Calculated results with some random noise added

monoclinic HfO2, (C_O + F_O) complex
functional: approximate HSE06 hybrid DFT
E_b (energy released on pairing) for Fermi level at the conduction band minimum: 0.72 eV

β-Si3N4 [P6_3/m, no. 176], (C_Si + O_i) complex
functional: approximate HSE06 hybrid DFT
remark: C_Si–O_i(-4) can rearrange into a lower defect; some electrons of C_Si–O_i(-4) may be the host's own; C_Si–O_i(-4) may not be converged; C_Si–O_i can rearrange into a lower defect; the host may rearrange around O_i(-2)
E_b (energy released on pairing) for C_Si[-2] + O_i[-2] → (C_Si-O_i)[-4]: -0.73 eV

2H-WSe2 [P63/mmc], Re on W's site next to a vacancy of Se
functional: approximate HSE06 hybrid DFT
remark: the donor level of Re_W is probably too deep
E_b (energy released on pairing) for Re_W[0] + v_Se[0] → (Re_W-v_Se)[0]: 0.87 eV

GaN, (C_N + C_N) complex
functional: approximate HSE06 hybrid DFT
charge-state transition level (-1/+2) referenced to the VBM: 1.15 eV

AlN, (H_i + N_i) complex
functional: approximate HSE06 hybrid DFT
remark: H_i–N_i(-4) may not be converged
charge-state transition level (-4/-2) referenced to the VBM: 5.71 eV

bixbyite In2O3, (F_O + N_O) complex
functional: approximate HSE06 hybrid DFT
charge-state transition level (+1/+2) referenced to the VBM: 1.26 eV

zinc-blende GaSb [F-43m], Be on Ga's site next to a vacancy of Sb
functional: approximate HSE06 hybrid DFT
remark: the host may rearrange around Be_Ga–v_Sb(-2); v_Sb(-1) can rearrange into a lower defect; v_Sb can rearrange into a lower defect
E_b (energy released on pairing) for Be_Ga[-1] + v_Sb[-1] → (Be_Ga-v_Sb)[-2]: 0.03 eV

monoclinic ZrO2, (Al_Zr + F_i) complex
functional: approximate HSE06 hybrid DFT
remark: Al_Zr–F_i(0) can rearrange into a lower defect; Al_Zr–F_i can rearrange into a lower defect; the host may rearrange around F_i(0); F_i can rearrange into a lower defect
E_b (energy released on pairing) for neutral defects: 2.31 eV

4H-SiC, (As_Si + v_C) complex
functional: approximate HSE06 hybrid DFT
remark: at or just beyond a band edge in HSE06
charge-state transition level (-2/-1) referenced to the VBM: 2.85 eV

BN [F-43m], Mg on B's site next to interstitial H
functional: approximate HSE06 hybrid DFT
E_b (energy released on pairing) for Fermi level at the valence band maximum: 0.98 eV

α-quartz GeO2 [P3_121, no. 152], (Al_Ge + F_O) complex
functional: approximate HSE06 hybrid DFT
E_b (energy released on pairing) for Al_Ge[-1] + F_O[+1] → (Al_Ge-F_O)[0]: 1.59 eV

GaAs, (As_Ga + S_As) complex
functional: approximate HSE06 hybrid DFT
E_b (energy released on pairing) for neutral defects: 0.8 eV